Estimates, from a fitted model

# ML-estimated incompressibility [GPa]; ML-estimated hardness [GPa]; ML-estimated rigidity [GPa]; ML-estimated melting point [K]
Co$_{0.82}$Mn$_{0.18}$, 156, 2.04, 82, 1600
RbY$_{3}$S, 35.2, 1.54, 19.3, 1500
Zn$_{2}$SeO$_{4}$, 53, 3.62, 22.6, 1100
Rb$_{7}$Co$_{3}$GeF$_{15}$, 38.5, 2.03, 18.4, 980
Ta$_{4}$MnCoO$_{12}$ (Cmmm, no. 65), 198, 9.6, 88, 1900
Eu$_{2}$Sn$_{2}$S$_{7}$, 53, 2.63, 25.2, 1300
P-3m1 Ba2CaH6, 35.6, 2.68, 24.4, 1200
Sr(AsO$_{3}$)$_{2}$, 114, 5.4, 61, 1500